Estimates for ideal, clean interfaces

Q: What does estimated r2SCAN+rVV10 give for ZrSi2(010) [Cmcm] covered by Ta5N6(10-10) [P63/mcm]?
A: The work per unit area to separate the interface into two free surfaces is 4.63 J m⁻².